Surrogate-model predictions

Crystal	Space group	Case	Theory	Migration barrier [eV]
rock-salt tantalum(IV) carbide	-	diffusion of Ta-site Ga via Ta vacancies	estimated r2SCAN	4.8
β-gallium sesquioxide	-	diffusion of Ga-site W via Ga vacancies, triply negative	estimated r2SCAN	2.73
zinc-blende indium monophosphide	-	Ptᵢ diffusion, net charge 0	ML-r2SCAN	0.75
zircon-type hafnium(IV) silicate	-	Tiᵢ diffusion, net charge 0	surrogate r2SCAN	0.63
SiC	P63mc	In migration by the interstitial mechanism, 4H, charge +1	ML-estimated r2SCAN	2.13
fluorite-type cobalt disilicide	-	diffusion of Si-site Ta via Si vacancies	surrogate r2SCAN	2.16
zinc-blende gallium(III) antimonide	-	diffusion of Ga-site Nb via Ga vacancies, singly positive	surrogate r2SCAN	1.71
zinc-blende gallium monophosphide	-	Sbᵢ diffusion, singly negative	estimated HSE06	0.92